ML-r2SCAN meta-GGA gives Ru₂CaSi (space group P4/mmm) a DOS(E_F) of 0.684 per eV per atom. ML-r2SCAN meta-GGA predicts that Sr₂Ag₆Sb₃ (space group Pnma) has a DOS(E_F) of 0.179 per eV per atom. ML-r2SCAN meta-GGA predicts that MgRhZn6 (space group P6/mmm) has a DOS(E_F) of 0.300 per eV per atom. ML-r2SCAN meta-GGA gives Ti₃PtC (space group P2/c) a DOS(E_F) of 0.530 per eV per atom.